Estimates, from a fitted model

Columns: ML-estimated highest phonon frequency [cm⁻¹]; ML-estimated melting point [K]; ML-estimated compression modulus [GPa]
CsGaC<sub>2</sub>N<sub>2</sub>, 2107, 760, 24.6
Nb<sub>6</sub>W<sub>8</sub>O<sub>31</sub>, 817, 1800, 222
NaFe<sub>0.95</sub>AsOs<sub>0.05</sub>, 285, 1200, 52
FeBr<sub>4</sub>, 317, 440, 11.5
Li2Ni, 437, 760, 40.3
Ca3.49Dy0.51Bi3 (I-43d), 198, 1600, 41.8
Eu(CrO<sub>2</sub>)<sub>3</sub>, 698, 2100, 180
KCuO<sub>5</sub>, 1023, 600, 22.2
NdAl₃N₀.₄B₃.₆O₁₂, 1450, 1500, 174
YCdO<sub>3</sub>, 616, 1900, 136
OsBi<sub>2</sub>, 172, 1200, 94
BaGd<sub>2</sub>O<sub>4</sub>, 585, 2300, 106
Mn<sub>2</sub>PbS<sub>4</sub>, 341, 1200, 44.5
InAu<sub>3</sub>O<sub>6</sub>, 657, 1200, 130
Sb<sub>8</sub>As<sub>6</sub>Pt<sub>3</sub>Se<sub>6</sub>S<sub>24</sub>, 363, 740, 24.3
Li<sub>2</sub>BeCl<sub>2.4</sub>Br<sub>1.6</sub>, 602, 650, 19.6
Li<sub>6</sub>NbP<sub>3</sub>O, 587, 1300, 45.8
Ta3InGa (Cmcm), 287, 1800, 166
GdLu2As3, 200, 2500, 84
CoBO2, 1252, 1500, 156
LiEuCl<sub>4</sub>, 308, 840, 32.5
Gd<sub>2</sub>CuS<sub>4</sub>, 349, 1600, 75
SrMoSe<sub>4</sub>, 342, 1200, 33.6
Fe(BrO<sub>3</sub>)<sub>3</sub>, 890, 580, 33.0
Al4Bi2S9, 512, 1200, 33.8
YVS<sub>3</sub>, 380, 1700, 82
Ge<sub>4</sub>Rh<sub>3</sub>, 286, 1400, 150
Cs3InAs2, 206, 910, 15.3
SeS2, 430, 400, 10.8
TaHCu<sub>2</sub>O<sub>5</sub>, 2213, 1400, 87
CaIr<sub>0.8</sub>Mn<sub>0.2</sub>O<sub>3</sub>, 704, 1700, 167
Be<sub>2</sub>Cd<sub>3</sub>Cl<sub>10</sub>, 553, 670, 19.1